Estimates, from a fitted model

# ML-estimated Young's modulus [gigapascals]; ML-estimated Debye temperature [kelvin]; ML-estimated atomic volume [Å³/atom]; ML-estimated incompressibility [GPa]; ML-estimated formation enthalpy [eV/atom]
Zr4O3 [Pnnm], 236, 450, 14.04, 186, -2.5
Sr₂InReO₆, 156, 400, 13.22, 159, -2.4
Zr₀.₇₇Ti₀.₂₃C₀.₉₃, 404, 730, 12.68, 219, -1.0
Zr₀.₇₇Nb₀.₂₃B, 372, 640, 12.85, 197, -0.9
In3SbO7, 193, 430, 12.01, 178, -1.8
Ce₄Co₂In₀.₉₈₆Ge₃.₆₈Sn₀.₃₂, 107, 250, 22.1, 77, -0.74
Ho₂PrTaO₇, 205, 420, 13.57, 150, -3.7
ordered Hf₀.₇₅Ti₀.₂₅O₂, 246, 470, 11.31, 177, -3.7
NiCrPt [Fm-3m], 269, 370, 13.01, 211, -0.14
Ti₀.₂₄Nb₀.₇₆C [Fm-3m], 494, 820, 10.86, 287, -0.8
Fe4MnIrGa2, 176, 330, 12.77, 169, -0.21
Ba₃MnPt₂O₉, 118, 300, 14.00, 105, -2.0
Er₂Yb₂Pr₂Ge₆O₂₁, 153, 420, 13.46, 135, -2.9
HfNbTaTiVAs₅, 209, 370, 16.99, 146, -0.8
Cr₃H₉N₅O₆, 44.7, 410, 9.74, 26.0, -0.8
B₂Ti₂O₇, 172, 640, 10.37, 108, -3.0
Ti₀.₄₁W₀.₅₉C, 516, 650, 10.25, 345, -0.52
GaCu(CO)₄, 29.5, 270, 16.13, 30.3, -0.72
H₃C₁₁Se₂, 15.4, 220, 13.04, 12.1, 0.23
Mn₂.₁Ge₁.₉N₀.₈₆, 160, 400, 13.23, 105, -0.24
Hf0.38V0.62Si2, 308, 620, 13.95, 162, -0.48
Ti₃Al₂C, 228, 610, 14.48, 131, -0.64
Ti₀.₈₅Mo₀.₁₅C [Fm-3m], 481, 880, 10.35, 253, -0.9
Sn2CS, 64, 220, 20.4, 49.9, -0.03